Estimated by a model fitted to DFT

{"formula": "P6/mmm FeSn(10-10) on Fdd2 PtF4(010)", "xc": "estimated r2SCAN+rVV10", "remark": "this method failed a lab check: work of separation", "separation work [J m⁻²]": 3.11}
{"formula": "LaFeO3(100) (Pnma) grown on LaCrO3(100) (Pnma)", "xc": "estimated r2SCAN+rVV10", "separation work [J m⁻²]": 3.02}
{"formula": "I4/mcm Ta5Ge3(110) on I-42m V3S(101)", "xc": "estimated r2SCAN+rVV10", "separation work [J m⁻²]": 4.06}
{"formula": "Pm-3m Ba3SnO(111) on P4/mbm Hf3Ge2(110)", "xc": "estimated r2SCAN+rVV10", "separation work [J m⁻²]": 2.19}
{"formula": "YRh2(111) (Fd-3m) grown on ScSe(100) (Fm-3m)", "xc": "estimated r2SCAN+rVV10", "separation work [J m⁻²]": 1.91}
{"formula": "I-42m Cu2CdGeTe4(110) on Fm-3m NdN(100)", "xc": "estimated r2SCAN+rVV10", "separation work [J m⁻²]": 1}
{"formula": "Sn(100) (I41/amd) grown on AuZn(110) (Pm-3m)", "xc": "estimated r2SCAN+rVV10", "separation work [J m⁻²]": 1.4}
{"formula": "BeSe(110) (F-43m) grown on LaP(100) (Fm-3m)", "xc": "estimated r2SCAN+rVV10", "separation work [J m⁻²]": 0.44}
{"formula": "VP(10-10) (P63/mmc) grown on InTe(111) (Fm-3m)", "xc": "estimated r2SCAN+rVV10", "separation work [J m⁻²]": 1.1}
{"formula": "HoRh(111) (Pm-3m) grown on InTe(111) (Fm-3m)", "xc": "estimated r2SCAN+rVV10", "separation work [J m⁻²]": 2.34}
{"formula": "Co2FeAl(111) (Fm-3m) grown on Ti2GaN(0001) (P63/mmc)", "xc": "estimated r2SCAN+rVV10", "separation work [J m⁻²]": 5.02}
{"formula": "CuZn(110) on ReO3(110) (rhenium trioxide structure)", "xc": "estimated r2SCAN+rVV10", "remark": "this method has passed no lab check, and failed one on pairs that react", "ideal work of separation (W_sep) [J m⁻²]": 1.09}